Estimated by a model fitted to DFT

Formula	Method	Remark	Work of separation [J/m²]
cubic FeNi3(100) deposited on tetragonal dimolybdenum boride (001)	estimated r²SCAN+rVV10	-	6
CuZn(110) on La2SiO5(100) (X1 oxyorthosilicate structure)	estimated r²SCAN+rVV10	this method failed a lab check: a work of adhesion's change between two substrates	0.8
I-4 Cu2ZnSnS4(100) on Fd-3m MgIn2S4(100)	estimated r²SCAN+rVV10	-	1
tetragonal V3B2(110) deposited on cubic ZrRh3(100)	estimated r²SCAN+rVV10	-	5.6
Im-3m Ta(110) on Imm2 SrSi6N8(100)	estimated r²SCAN+rVV10	this method failed a lab check: work of separation	3.4
D03 triiron aluminide (111) deposited on orthorhombic calcium sulfate (100)	estimated r²SCAN+rVV10	this method failed a lab check: work of separation	0.7
CsCl-type TmTl(110) deposited on cubic TbNiSb(100)	estimated r²SCAN+rVV10	this method failed a lab check: work of separation	2
orthorhombic Pd7Se4(100) deposited on olivine-type beryllium aluminate (101)	estimated r²SCAN+rVV10	this method failed a lab check: work of separation	1